Machine-learning estimates, not calculations

[ML-predicted r²SCAN+rVV10] I-4 ZnAl2Te4(100) on Fm-3m CrN(100): work of separation = 0.58 J/m2
[ML-predicted r²SCAN+rVV10] AuSn(0001) [P63/mmc]/Sc2C(10-10) [P-3m1] interface: work of separation = 3.15 J/m2